# Neural-network predictions for materials that may not exist

formula  theory  remark  predicted Tauc gap [eV]
B0.51Si0.49O0.78N0.64 glass  ML-r2SCAN with HSE06's shift  a learned potential made the glass; this method failed a lab check  5.05
SiO2-WO3 glass (molar ratio 54:46)  ML-r2SCAN with HSE06's shift  a learned potential made the glass; this method failed a lab check  4.34
Se56Si23W12Zr9 glass  ML-r2SCAN with HSE06's shift  a learned potential made the glass; this method failed a lab check  1.88
Ti0.69Ta0.26B0.05O1.69N0.28 glass  ML-r2SCAN with HSE06's shift  a learned potential made the glass; this method failed a lab check  3.59
Te45Se26As17Ge12 glass  ML-r2SCAN with HSE06's shift  a learned potential made the glass; this method failed a lab check  0.91
amorphous Ti44Zr30Hf26 oxide  ML-r2SCAN with HSE06's shift  a learned potential made the glass; this method failed a lab check  4.25
HfO2-ZrO2-La2O3 glass (molar ratio 68:28.9:3.1)  ML-r2SCAN with HSE06's shift  a learned potential made the glass; this method failed a lab check  5.30
SiO2-Al2O3-WO3-Na2O glass (molar ratio 74.2:6.7:13.5:5.6)  ML-r2SCAN with HSE06's shift  a learned potential made the glass; this method failed a lab check  4.89